Machine-learning estimates, not calculations

ML-predicted r²SCAN+rVV10 predicts that R-3c InBO$_3$(10-14) grown on P4/nmm Ba$_2$OTe(001) has a work of separation of 0.77 J/m². ML-predicted r²SCAN+rVV10 gives R-3c Ga$_2$O$_3$(0001) grown on R-3 ZnTiO$_3$(0001) a work of separation of 2.32 J/m². ML-predicted r²SCAN+rVV10 predicts that Sr(001) on RuO2(110) (rutile structure) (remark: this method has passed no lab check, and failed one on pairs that react) has a work of separation of 3.22 J/m². ML-predicted r²SCAN+rVV10 gives R-3m PdCoO$_2$(01-12) grown on Fddd RuGa$_2$(010) (remark: this method failed a lab check: work of separation) a work of separation of 1.98 J/m². ML-predicted r²SCAN+rVV10 predicts that Fm-3m TiC(100) grown on I4$_1$/amd LuPO$_4$(110) (remark: this method failed a lab check: work of separation) has a work of separation of 0.68 J/m². ML-predicted r²SCAN+rVV10 gives Im-3m Cs(100) grown on I-42d MgSiAs$_2$(101) (remark: this method failed a lab check: work of separation) a work of separation of 1.06 J/m². ML-predicted r²SCAN+rVV10 predicts that P6$_3$/mmc Mo$_2$GaC(0001) grown on P6$_3$/mmc Ti(10-11) has a work of separation of 5.56 J/m². ML-predicted r²SCAN+rVV10 gives R-3m B(10-11) grown on R-3 NiTiO$_3$(0001) a work of separation of 3.14 J/m². ML-predicted r²SCAN+rVV10 predicts that P-6m2 WC(10-10) on Im-3m Cr(110) has a work of separation of 5.32 J/m². ML-predicted r²SCAN+rVV10 predicts that Ga(010) on K2NiF4-structured Sr$_2$TiO$_4$(001) (remark: this method failed a lab check: a work of adhesion's change between two substrates) has a work of separation of 0.82 J/m². ML-predicted r²SCAN+rVV10 gives P6$_3$/mmc Co(10-11) grown on Cmc2$_1$ Ge$_2$ON$_2$(010) (remark: this method failed a lab check: work of separation) a work of separation of 2.62 J/m². ML-predicted r²SCAN+rVV10 gives CuPd(110) on lithium niobate-structured LiNbO$_3$(11−20) (remark: this method failed a lab check: a work of adhesion's change between two substrates) a work of separation of 0.94 J/m². ML-predicted r²SCAN+rVV10 gives Fm-3m CoSi$_2$(111) grown on R-3m NaScO$_2$(10-14) (remark: this method failed a lab check: work of separation) a work of separation of 1.01 J/m². ML-predicted r²SCAN+rVV10 predicts that I4$_1$/amd WB(001) grown on Pnma SrIn$_2$O$_4$(101) (remark: this method failed a lab check: work of separation) has a work of separation of 1.66 J/m². ML-predicted r²SCAN+rVV10 predicts that Fm-3m Rh(100) on Cmce LaOS(110) (remark: this method failed a lab check: work of separation) has a work of separation of 1.83 J/m². ML-predicted r²SCAN+rVV10 predicts that Fm-3m Ca(110) grown on P4mm PbTiO$_3$(100) (remark: this method failed a lab check: work of separation) has a work of separation of 2.21 J/m². ML-predicted r²SCAN+rVV10 predicts that P63/mmc C(0001) on P4/nmm TaMoN(001) has a work of separation of 0.64 J/m². ML-predicted r²SCAN+rVV10 gives Cmcm HfSi$_2$(001) grown on Fm-3m Pt(111) a work of separation of 4.87 J/m². ML-predicted r²SCAN+rVV10 predicts that I4/mmm MoSi$_2$(001) grown on P6$_3$/mmc Ti$_2$InN(10-10) has a work of separation of 2.12 J/m². ML-predicted r²SCAN+rVV10 gives P4/nmm BiOF(001) grown on P4/nmm LaSF(001) a work of separation of 0.44 J/m². ML-predicted r²SCAN+rVV10 predicts that P-3m1 Mg3Nb6O11(01-12) on F-43m CdSe(110) has a work of separation of 1.15 J/m². ML-predicted r²SCAN+rVV10 gives Ir(001) on monoclinic tungsten trioxide-structured WO$_3$(−101) (remark: this method failed a lab check: a work of adhesion's change between two substrates) a work of separation of 0.82 J/m². ML-predicted r²SCAN+rVV10 gives P6$_3$/mmc Ru(10-11) grown on Pnma YAlO$_3$(001) (remark: this method failed a lab check: work of separation) a work of separation of 1.67 J/m². ML-predicted r²SCAN+rVV10 predicts that Cmmm BiTi$_8$O$_7$(010) grown on Pnnm FeAs$_2$(001) (remark: this method failed a lab check: work of separation) has a work of separation of 2.11 J/m².